A fitted model's guesses for known or invented materials:

* triclinic CaSn2NaF8 (P-1, #2): ML-r2SCAN+U+rVV10 shifted to the HSE06 gap direct absorption edge (α = 1 μm⁻¹) 3.78 eV
* monoclinic Cu2MoO7Se (P21/c, #14): ML-r2SCAN+rVV10 shifted to the HSE06 gap direct absorption edge (α = 1 μm⁻¹) 3.62 eV
* Ba2Sn3O8 (P-3): ML-r2SCAN shifted to the HSE06 gap direct absorption edge (α = 1 μm⁻¹) 4.51 eV
* Cd2Si2As3P (P21): ML-r2SCAN shifted to the HSE06 gap direct absorption edge (α = 1 μm⁻¹) 1.96 eV
* orthorhombic Bi2Mg4S (Cmce, #64): ML-r2SCAN+rVV10 shifted to the HSE06 gap direct absorption edge (α = 1 μm⁻¹) 1.19 eV
* Rb3PbMn2Cl9 (P-3m1): ML-r2SCAN+U+rVV10 shifted to the HSE06 gap direct absorption edge (α = 1 μm⁻¹) 4.63 eV
* monoclinic Fe4O9V2 (P21/c, #14): ML-r2SCAN+U shifted to the HSE06 gap direct absorption edge (α = 1 μm⁻¹) 1.78 eV
* hexagonal KP4O6At (P6/mmm, #191): ML-r2SCAN+rVV10 shifted to the HSE06 gap direct absorption edge (α = 1 μm⁻¹) 4.15 eV
* Ca2ScO3F (I4mm): ML-r2SCAN shifted to the HSE06 gap direct absorption edge (α = 1 μm⁻¹) 5.90 eV
* orthorhombic Cu2Sn3F12 (Pnnm, #58): ML-r2SCAN shifted to the HSE06 gap direct absorption edge (α = 1 μm⁻¹) 1.84 eV
* tetragonal TaFr5O4F2 (P4122, #91): ML-r2SCAN+rVV10 shifted to the HSE06 gap direct absorption edge (α = 1 μm⁻¹) 4.91 eV
* trigonal Gd2ZnI6 (P-31m, #162): ML-r2SCAN+rVV10 shifted to the HSE06 gap direct absorption edge (α = 1 μm⁻¹) 1.56 eV